Estimates for ideal, clean interfaces

Q: What does ML-r2SCAN+rVV10 give for ScB2(10-11) [P6/mmm] on MoSi2(001) [I4/mmm]?
A: The work per unit area to separate the interface into two free surfaces is 3.13 J m⁻².